Within ML-r²SCAN, Ru3Ir/HfO2 (remark: a learned potential made the glass; this method failed a lab check) is found to have a Φm,eff of 4.44 eV.

PbIr on amorphous Al2O3 was studied in ML-r²SCAN (remark: a learned potential made the glass; this method failed a lab check), where its Φm,eff equals 4.11 eV.

crystalline In3Be/HfO2 was studied in ML-r²SCAN (remark: a learned potential made the glass; this method failed a lab check), where its Φm,eff equals 3.85 eV.

Within ML-r²SCAN, NiSb on amorphous SiO2 (remark: a learned potential made the glass; this method failed a lab check) is found to have a Φm,eff of 4.58 eV.

Within ML-r²SCAN, Ni3Cr/Al2O3 (remark: a learned potential made the glass; this method failed a lab check) is found to have a Φm,eff of 4.42 eV.

crystalline Pd3Zr/Al2O3, with 4.5 interfacial O atoms per nm² was studied in ML-r²SCAN (remark: a learned potential made the glass; this method failed a lab check), where its Φm,eff equals 4.84 eV.

Within ML-r²SCAN, crystalline Hf3TaN4/Al2O3, with 4.5 interfacial O atoms per nm² (remark: a learned potential made the glass; this method failed a lab check) is found to have a Φm,eff of 4.22 eV.

crystalline Mo3HfC4/ZrO2 was studied in ML-r²SCAN (remark: a learned potential made the glass; this method failed a lab check), where its Φm,eff equals 4.10 eV.